Formula  Space group  Case  Functional  Energy to exchange two nearby atoms [eV]
Bi4Te3  R-3m  Bi/Te site exchange, charge: 0  ML-r2SCAN+rVV10  0.03
AlZn  C2/m  Al/Zn site exchange, charge: 0  ML-r2SCAN  0.11
BaCuSe3Y  Pnma  Y/Ba site exchange, charge: 0  ML-r2SCAN  1.98
AuLa8Sn2  C2/m  La/Sn site exchange, charge: 0  ML-r2SCAN  1.16
Cr3RhN  Pm-3m  Cr and Rh on each other's sites, charge: 0  ML-r2SCAN  1.79
Hg7Nd2  P-3m1  Hg/Nd site exchange, charge: 0  ML-r2SCAN  1.31
C4NbPa4Zn  I4/mmm  C/Zn site exchange, charge: 0  ML-r2SCAN  2.72
Ge3PdYb  I4mm  Ge/Pd site exchange, charge: 0  ML-r2SCAN  0.77
Bi7Ni3  Im-3m  Ni/Bi site exchange, charge: 0  ML-r2SCAN  2.58
BiInO3  Pnma  Bi/In site exchange, charge: 0  ML-r2SCAN  1.46
CrNbO7Y  P21/c  Nb/Y site exchange, charge: 0  ML-r2SCAN  2.53
Cu2LaO8Sr3  Amm2  La/Sr site exchange, charge: 0  ML-r2SCAN  -0.12